Surrogate-model predictions

GeO2(0001) (quartz structure)/Pt(001) interface
functional: ML-r²SCAN+rVV10
remark: this method failed a lab check: a work of adhesion's change between two substrates
reversible work per unit area to separate the interface into two free surfaces: 0.44 J m⁻²